Estimates, from a fitted model

For each compound: ML-estimated static dielectric constant; ML-estimated forbidden gap [electron-volts]; ML-estimated volume per atom [Å³]
CaNa$_{2}$Ta$_{2}$O$_{7}$ 37.8, 4.05, 12.80
SmTaPb$_{2}$O$_{6}$ 119, 3.10, 14.87
MgBi2O4 21.5, 2.84, 15.33
TiCdH$_{2}$O$_{4}$ 20.1, 3.72, 10.01
Sr$_{4}$YB$_{3}$O$_{10}$ 10.5, 6.01, 13.62
SmCuB$_{5}$O$_{10}$ 7.6, 3.49, 9.56
Zn$_{3}$O$_{4}$ 9.2, 2.96, 11.28
Sr5Sb2Nb2O15 24.8, 3.86, 13.43
Cd$_{0.9}$Mn$_{0.1}$As$_{2}$ 18.5, 0.94, 24.4
Li$_{2}$CaV$_{4}$O$_{12}$ 8.9, 2.84, 13.24
LiSrVO$_{4}$ (lithium strontium vanadate) 9.8, 3.55, 13.36
ordered Ba$_{0.5}$SrCa$_{0.5}$SiO$_{4}$ 13.3, 6.66, 13.95
Pr2CuIrO6 18.9, 0.45, 12.39
Li$_{2}$CaSnO$_{4}$ 11.9, 4.97, 11.01
EuWO$_{3}$ 24.0, 0.62, 12.89
K$_{2}$BaSi$_{4}$O$_{10}$ 7.2, 6.43, 15.34
Si$_{3}$Bi$_{2}$S$_{9}$ 16.1, 1.91, 23.6
Sr$_{3}$Ca$_{2}$Ta$_{4}$O$_{15}$ 35.0, 4.22, 13.40
TiAlIO$_{6}$ [P4$_{2}$/mnm] 22.8, 3.32, 12.20
Zr$_{2}$MnCoO$_{6}$ 19.7, 2.59, 11.58
Lu2SeS2O8 8.8, 4.71, 14.82
Ba$_{1.96}$Sr$_{0.04}$DyNbCe$_{0.018}$O$_{6.04}$ 41.0, 3.76, 15.13
Y$_{4}$Zr(SO)$_{4}$ 18.8, 2.48, 17.27
SrCrClO$_{2}$ 10.5, 2.52, 15.80
PrFe2ClO4 16.4, 1.76, 14.18
Ba$_{5}$Cr$_{2}$Ru$_{2}$O$_{15}$ 18.4, 0.81, 14.60
Hf$_{0.85}$Y$_{0.15}$O$_{1.943}$ 21.9, 5.50, 11.82
ErMg$_{4}$B$_{3}$O$_{10}$ 9.0, 6.53, 10.07
NaTaWO$_{5}$ 25.0, 1.73, 12.03
In$_{5}$F$_{9}$ 13.4, 3.16, 16.52
VBi4PO10 33.5, 2.32, 14.20
Mg$_{1.8}$Fe$_{0.066}$Ti$_{0.154}$GeO$_{4}$ 9.1, 3.73, 10.78